Ti4As3 [Cmcm], (130) surface
functional: ML-DFT-r2SCAN
surface energy per unit area: 1.19 J m-2

Lu3Ta2PO12 [C2/m]
functional: ML-r2SCAN+U
average linear thermal expansion coefficient at room temperature: 4.5 ppm/°C